Estimated by a model fitted to DFT

crystal & theory & remark & interfacial work of separation [J/m2] \\
\hline
β-W (100) with a TiC (100) overlayer & surrogate r2SCAN+rVV10 & - & 4.49 \\
BaMg$_{2}$Sb$_{2}$ (0001) with a Li (111) overlayer & surrogate r2SCAN+rVV10 & this method failed a lab check: work of separation & 1.24 \\
ScSi (010) with a PrPt$_{2}$ (110) overlayer & surrogate r2SCAN+rVV10 & - & 3.16 \\
NiAl (110) with a Ti$_{2}$N (110) overlayer & surrogate r2SCAN+rVV10 & - & 3.39 \\
Ru (10-10) with a Sn (101) overlayer & surrogate r2SCAN+rVV10 & - & 3.43 \\
Fm-3m ZrB12(111) on P63/mmc MgMoN2(0001) & surrogate r2SCAN+rVV10 & this method failed a lab check: work of separation & 2.83 \\
MoO$_{3}$ (100) with a Pd$_{3}$Te$_{2}$ (010) overlayer & surrogate r2SCAN+rVV10 & this method failed a lab check: work of separation & 0.82 \\
TbTe (100) with a MnBi (10-10) overlayer & surrogate r2SCAN+rVV10 & - & 0.85 \\
hexagonal La (0001) with a CuAl$_{2}$ (110) overlayer & surrogate r2SCAN+rVV10 & - & 2.59 \\
P63/mmc NiSb(10-10) on P4/mbm YB4(110) & surrogate r2SCAN+rVV10 & - & 2.34 \\
IrF$_{3}$ (10-11) with a Nb (100) overlayer & surrogate r2SCAN+rVV10 & this method failed a lab check: work of separation & 4.58 \\
Pm-3m VRh3(110) on I4/mcm Mo2B(001) & surrogate r2SCAN+rVV10 & - & 5.26 \\
P-6m2 LiPd(10-10) on Fd-3m MgRh2O4(100) & surrogate r2SCAN+rVV10 & this method failed a lab check: work of separation & 2.96 \\
KSmS$_{2}$ (0001) with a Sb (0001) overlayer & surrogate r2SCAN+rVV10 & this method failed a lab check: work of separation & 0.17 \\
LiAlSi (100) with a ZrSi (010) overlayer & surrogate r2SCAN+rVV10 & this method failed a lab check: work of separation & 2.24 \\
Te (10-10) with a LaSb (100) overlayer & surrogate r2SCAN+rVV10 & this method failed a lab check: work of separation & 0.69 \\